Machine-learning estimates, not calculations

Task: estimate the ML-predicted r2SCAN+rVV10 result for the Ta(110)/NbSi$_{2}$(11$\bar{2}$1) interface (remark: this method has passed no lab check, and failed one on pairs that react).
Answer: work of separation (WoS) 4.43 J m⁻²

Q: What does ML-predicted r2SCAN+rVV10 give for P63/mmc Tm(0001) on Pnma PtGe(101)?
A: The work of interfacial separation is 3.95 J m⁻².

Q: What does ML-predicted r2SCAN+rVV10 give for a Fe$_{3}$Si(110) [Fm$\bar{3}$m]/MnTiO$_{3}$(01$\bar{1}$2) [R$\bar{3}$] junction (remark: this method failed a lab check: work of separation)?
A: The work of interfacial separation is 1.47 J m⁻².

Task: estimate the ML-predicted r2SCAN+rVV10 result for Fm-3m Ag(110) on P63/mmc GaS(0001) (remark: this method failed a lab check: work of separation).
Answer: work of interfacial separation 0.6 J m⁻²

Q: What does ML-predicted r2SCAN+rVV10 give for a NaInS$_{2}$(10$\bar{1}$4) [R$\bar{3}$m]/PtAs$_{2}$(100) [Pa$\bar{3}$] junction?
A: The work of interfacial separation is 0.59 J m⁻².

Q: What does ML-predicted r2SCAN+rVV10 give for a PmPo(100) [Fm$\bar{3}$m]/KBr(100) [Fm$\bar{3}$m] junction (remark: this method failed a lab check: work of separation)?
A: The work of interfacial separation is 0.57 J m⁻².

Task: estimate the ML-predicted r2SCAN+rVV10 result for a Zr(0001) [P6$_{3}$/mmc]/MoO$_{2}$(010) [P2$_{1}$/c] junction.
Answer: work of interfacial separation 4.01 J m⁻²

Q: What does ML-predicted r2SCAN+rVV10 give for Sr(001) on YAlO3(010) (orthorhombic perovskite structure) (remark: this method failed a lab check: a work of adhesion's change between two substrates)?
A: The work of separation (WoS) is 2.38 J m⁻².

Q: What does ML-predicted r2SCAN+rVV10 give for the TiAl(101)/RuO$_{2}$(110) interface (remark: this method has passed no lab check, and failed one on pairs that react)?
A: The work of separation (WoS) is 4.63 J m⁻².

Task: estimate the ML-predicted r2SCAN+rVV10 result for a Ti$_{5}$Se$_{4}$(110) [I4/m]/SnO(001) [P4/nmm] junction (remark: this method failed a lab check: work of separation).
Answer: work of interfacial separation 0.44 J m⁻²

Task: estimate the ML-predicted r2SCAN+rVV10 result for I4/mcm Ta2Ni(110) on Fm-3m CaO(100) (remark: this method failed a lab check: work of separation).
Answer: work of interfacial separation 1.51 J m⁻²

Task: estimate the ML-predicted r2SCAN+rVV10 result for a Cs$_{2}$P$_{3}$(001) [Fmmm]/WSe$_{2}$(0001) [P6$_{3}$/mmc] junction.
Answer: work of interfacial separation 0.21 J m⁻²

Task: estimate the ML-predicted r2SCAN+rVV10 result for an Y$_{2}$BiO$_{2}$(001) [I4/mmm]/YIr$_{2}$(110) [Fd$\bar{3}$m] junction.
Answer: work of interfacial separation 2.86 J m⁻²

Q: What does ML-predicted r2SCAN+rVV10 give for Pmc21 AlGaN2(110) [wurtzite (10-10)] on Pna21 MgSiN2(100)?
A: The work of interfacial separation is 4.3 J m⁻².

Q: What does ML-predicted r2SCAN+rVV10 give for I-43m Pd16S7(110) on Fm-3m YSb(100)?
A: The work of interfacial separation is 2.01 J m⁻².

Q: What does ML-predicted r2SCAN+rVV10 give for a CoAl$_{2}$O$_{4}$(100) [Fd$\bar{3}$m]/AgCuS(010) [Cmcm] junction?
A: The work of interfacial separation is 1.48 J m⁻².